Machine-learning estimates, not calculations

When CdTe(111)B [F-43m]/RuAl2(001) [Fddd] is calculated with estimated r2SCAN+rVV10, the W_sep is 1.1 J m-2.

We ran estimated r2SCAN+rVV10 on Ti(0001) deposited on WO3(001) (monoclinic tungsten trioxide type) (remark: this method failed a lab check: a work of adhesion's change between two substrates) and found that its W_sep is 3.8 J m-2.

We ran estimated r2SCAN+rVV10 on P4/nmm SrHBr(001) on P-3m1 Ge2Sb2Te5(0001) and found that its W_sep is 0.2 J m-2.

We ran estimated r2SCAN+rVV10 on NdSe(100) [Fm-3m]/AgBr(100) [Fm-3m] (remark: this method failed a lab check: work of separation) and found that its W_sep is 1.2 J m-2.

When AuZn(111) [Pm-3m]/YRh2(111) [Fd-3m] is calculated with estimated r2SCAN+rVV10, the W_sep is 3.2 J m-2.

When Nb3Pt(110) [Pm-3n]/KCl(110) [Fm-3m] is calculated with estimated r2SCAN+rVV10 (remark: this method failed a lab check: work of separation), the W_sep is 0.7 J m-2.

When ZrSiO4(110) [I41/amd]/BeSiN2(100) [Pna21] is calculated with estimated r2SCAN+rVV10, the W_sep is 1.1 J m-2.

We ran estimated r2SCAN+rVV10 on Ag(111) [Fm-3m]/YB6(111) [Pm-3m] and found that its W_sep is 1.6 J m-2.

When P6/mmm TaB2(10-11) on R-3m Bi2GeTe4(0001) is calculated with estimated r2SCAN+rVV10 (remark: this method failed a lab check: work of separation), the W_sep is 0.7 J m-2.

When LaPt2(100) [Fd-3m]/Pt2Si(100) [I4/mmm] is calculated with estimated r2SCAN+rVV10, the W_sep is 2.9 J m-2.

We ran estimated r2SCAN+rVV10 on Cmcm ZrSi2(010) on Pm-3m TmAu(111) and found that its W_sep is 2.9 J m-2.

We ran estimated r2SCAN+rVV10 on Cu(111) deposited on Ti-ended Ti2GaC(0001) (211 MAX type) (remark: this method has passed no lab check, and failed one on pairs that react) and found that its W_sep is 4.2 J m-2.

We ran estimated r2SCAN+rVV10 on CrB(111) [Cmcm]/CaF2(111) [Fm-3m] (remark: this method failed a lab check: work of separation) and found that its W_sep is 0.5 J m-2.

When ScSb(100) [Fm-3m]/MoB2(10-11) [R-3m] is calculated with estimated r2SCAN+rVV10, the W_sep is 2.6 J m-2.

We ran estimated r2SCAN+rVV10 on Co(0001) [P63/mmc]/Pd(111) [Fm-3m] and found that its W_sep is 3.9 J m-2.

When Y2C(10-14) [R-3m]/PrAlO3(10-14) [R-3c] is calculated with estimated r2SCAN+rVV10 (remark: this method failed a lab check: work of separation), the W_sep is 1.5 J m-2.